Machine-learning estimates, not calculations

monoclinic ZrO2, Li_Zr-N_O complex | surrogate HSE06 | binding energy (positive if they attract) (Li_Zr(-3) + N_O(+2) → Li_Zr–N_O(-1)): 2.19 eV
beta-Ga2O3 (space group C2/m), Li_Ga-Ga_i complex | estimated HSE06 | neutral-state association energy: 8.34 eV
SiGe, ordered as zinc blende (the real alloy is random), Li interstitial beside a C interstitial | ML-predicted HSE06 | reaction energy gain for C_i(-1) + Li_i(+1) → C_i–Li_i(0): 0.97 eV
theta-Al2O3, Ge_Al-V_O pair | estimated HSE06 | fixed-charge binding energy for Ge_Al(+1) + v_O(+2) → Ge_Al–v_O(+3): -1.05 eV